Properties predicted by machine learning for materials that may not exist:

## Ge₃₈As₃₆Ti₂₆ glass
ML-r²SCAN+rVV10 results
remark: a learned potential made the glass
density ρ: 5.33 g/cm3

## MgO-P₂O₅ glass (31.6 mol% P₂O₅, balance MgO)
ML-r²SCAN+rVV10 results
remark: a learned potential made the glass
density ρ: 2.85 g/cm3

## WO₃-Al₂O₃-TiO₂-Lu₂O₃ glass (24 mol% TiO₂, 14.4 mol% Al₂O₃ and 5.4 mol% Lu₂O₃, balance WO₃)
ML-r²SCAN+rVV10 results
remark: a learned potential made the glass
density ρ: 5.24 g/cm3

## Ta₆₇Ca₁₂Fe₁₁Si₁₀ glass
ML-r2SCAN meta-GGA results
remark: a learned potential made the glass
density ρ: 12.05 g/cm3